Estimated by a model fitted to DFT

CuSe₂(010) grown on SrNiF₆(112̄0) | ML-predicted r2SCAN+rVV10 (remark: this method failed a lab check: work of separation) | work of separation: 0.5 J/m²
Rh(111) grown on YPo(100) | ML-predicted r2SCAN+rVV10 | work of separation: 2.7 J/m²
TaN(112̄0) [P6̄m2] grown on Ag₃Sn(100) | ML-predicted r2SCAN+rVV10 | work of separation: 2.3 J/m²
TaB₂(101̄2) grown on HoTl(110) | ML-predicted r2SCAN+rVV10 | work of separation: 3.2 J/m²
PaN(111) grown on Cu₃Au(111) | ML-predicted r2SCAN+rVV10 | work of separation: 3.4 J/m²
P4/mmm SrNb4O6(001) on Pm-3n V3Si(100) | ML-predicted r2SCAN+rVV10 | work of separation: 1.8 J/m²
CaPtF₆(011̄2) grown on NaNO₃(101̄1) | ML-predicted r2SCAN+rVV10 | work of separation: 0.5 J/m²
LaSe(100) grown on TlCl(100) | ML-predicted r2SCAN+rVV10 (remark: this method failed a lab check: work of separation) | work of separation: 0.6 J/m²
RuB₂(100) grown on Si(100) | ML-predicted r2SCAN+rVV10 (remark: this method failed a lab check: work of separation) | work of separation: 2.6 J/m²
MgB₂(0001) grown on RbSmS₂(0001) | ML-predicted r2SCAN+rVV10 (remark: this method failed a lab check: work of separation) | work of separation: 0.5 J/m²
V(110)/NaTaO₃(001) interface | ML-predicted r2SCAN+rVV10 (remark: this method failed a lab check: a work of adhesion's change between two substrates) | work of separation: 2.5 J/m²
P6/mmm NbAu2(10-11) on P3121 BiPO4(10-10) | ML-predicted r2SCAN+rVV10 (remark: this method failed a lab check: work of separation) | work of separation: 1.3 J/m²
Fm-3m Rh(100) on I4/mmm SnF4(001) | ML-predicted r2SCAN+rVV10 (remark: this method failed a lab check: work of separation) | work of separation: 0.5 J/m²
Al(001)/NaTaO₃(120) interface | ML-predicted r2SCAN+rVV10 (remark: this method failed a lab check: a work of adhesion's change between two substrates) | work of separation: 0.7 J/m²
Ir₃Ge₇(100) grown on NdSb(100) | ML-predicted r2SCAN+rVV10 | work of separation: 1.5 J/m²
Ti₃AlC(100) grown on LuIr₂(100) | ML-predicted r2SCAN+rVV10 | work of separation: 3.9 J/m²
SiSe₂(010) grown on BaSnO₃(100) | ML-predicted r2SCAN+rVV10 | work of separation: 0.4 J/m²
RbCl(100) grown on TeO₂(101) | ML-predicted r2SCAN+rVV10 | work of separation: 0.4 J/m²
Li(110) grown on Fe₃C(110) | ML-predicted r2SCAN+rVV10 | work of separation: 2 J/m²
Be(0001)/ZnO(101̄0) interface | ML-predicted r2SCAN+rVV10 (remark: this method failed a lab check: a work of adhesion's change between two substrates) | work of separation: 1.7 J/m²
Pt₅Se₄(001) grown on BaZnOS(110) | ML-predicted r2SCAN+rVV10 (remark: this method failed a lab check: work of separation) | work of separation: 0.9 J/m²
Si₂N₂O(100) grown on Zn₂PN₃(100) | ML-predicted r2SCAN+rVV10 | work of separation: 1.2 J/m²
Gd₂BiO₂(101) grown on Rh(100) | ML-predicted r2SCAN+rVV10 | work of separation: 2.5 J/m²
YGe₃(021) grown on Pb(100) | ML-predicted r2SCAN+rVV10 | work of separation: 1.1 J/m²
tetragonal MoO₂(001) grown on PbS(100) | ML-predicted r2SCAN+rVV10 (remark: this method failed a lab check: work of separation) | work of separation: 0.8 J/m²
Im-3m Ta(110) on P6/mmm TaB2(10-12) | ML-predicted r2SCAN+rVV10 | work of separation: 4.6 J/m²
Pm-3n Mo3Si(110) on R-3m PtCoO2(01-12) | ML-predicted r2SCAN+rVV10 | work of separation: 3.2 J/m²
HoHg(111) grown on WB₂(0001) | ML-predicted r2SCAN+rVV10 | work of separation: 3.6 J/m²
cubic TaN(100) grown on Tc(101̄0) | ML-predicted r2SCAN+rVV10 | work of separation: 3.7 J/m²
Pd(111) grown on ThRh₃(111) | ML-predicted r2SCAN+rVV10 | work of separation: 3.8 J/m²
ZrIr₃(110) grown on Sb₂Se₃(101) | ML-predicted r2SCAN+rVV10 (remark: this method failed a lab check: work of separation) | work of separation: 2.9 J/m²
Pm-3m TiRe(110) on Pnnm NiSb2(101) | ML-predicted r2SCAN+rVV10 | work of separation: 3 J/m²